Estimates, from a fitted model

Table. ML-estimated band gap [electron-volts].
Nd$_{0.1}$La$_{0.9}$TaO$_{4}$ 4.31
Cl1 Fe2 I1 O2 1.86
Au1 Mg3 O5 2.74
Ga2 Se3 Si1 1.95
P$\bar{3}$m1 Ca$_{0.01}$Ba$_{0.99}$Cd$_{2}$As$_{2}$ 0.64
K2In1.2Ga1.8CuSe6 1.72
Al$_{0.12}$Ga$_{0.88}$P 2.28
Ag1 Ga1 Se6 Si2 2.46